# Learned estimates of DFT results for known or invented materials (not simulated directly)

| formula | symmetry | case | theory | remark | result |
|---|---|---|---|---|---|
| Hf3C4TiO16 | I-4m2 | - | ML-DFT (r2SCAN) | - | high-frequency dielectric constant ε∞ 3.96 |
| Ca7Hf3Fe2IrO18 | #2 | - | ML-hybrid DFT (HSE06) | - | predicted band gap 1.63 eV |
| CsKVS3 | C2/m | neutral S vacancy, S-rich | ML-r2SCAN+rVV10 | - | E_f 3.19 eV |
| La3Si6As11 | #100 | (111) surface, from the bulk band edges | ML-DFT (r2SCAN) | - | E_vac − E_VBM 4.65 eV |
| Sr9Cr5O18 | #36 | - | ML-r2SCAN+U | - | effective mass of holes 16.6 m_0 |
| Hf3Re2N | #213 | (221) surface | ML-DFT (r2SCAN) | - | surface energy σ 2.57 J m-2 |
| Fe6Ge2Ga | P-62m | - | ML-DFT (PBEsol) | - | electron-phonon resistivity at 300 K 22.2 uOhm cm |
| amorphous Si44Al42Y14 oxynitride with 5% N | - | - | ML-r2SCAN+rVV10 | a learned potential made the glass | formation energy -3.07 eV per atom |
| Si2Sn3Te11Rh2Pb3 | Imm2 | - | ML-r2SCAN+rVV10 | - | formation enthalpy -0.30 eV per atom |
| β-AlIn0.25Ga0.75O3/β-Ga2O3 on β-Al0.75Ga1.25O3(−201) | - | - | an ML model of a dielectric-dependent hybrid+SOC | this method failed a lab check | hole barrier from β-AlIn0.25Ga0.75O3 into β-Ga2O3 -0.01 eV |
| ScCa2Co9 | #166 | - | ML-DFT (r2SCAN) | - | formation enthalpy 0.02 eV per atom |
| Li3P | Pnma | O on P's site, in the growth that favours it most | ML-r2SCAN with HSE06 band edges | further charges may be stable | midgap formation energy 1.37 eV |
| PdSn3 on AlGaAs2(001) | - | - | ML-DFT (r2SCAN) | - | interfacial energy 0.67 J m-2 |
| amorphous 68.4ZnO·21.7Ta2O5·9.9Ga2O3 | - | - | ML-DFT (r2SCAN) | a learned potential made the glass | static dielectric constant 15.3 |
| CaSnO3 | Pnma | Na on Ca's site, in the growth that favours it most | ML-r2SCAN with HSE06 band edges | further charges may be stable | midgap formation energy 0.75 eV |
| Sr2TiSiO6 | #19 | (001) surface, from the bulk band edges | ML-hybrid DFT (HSE06) | - | E_vac − E_VBM 6.12 eV |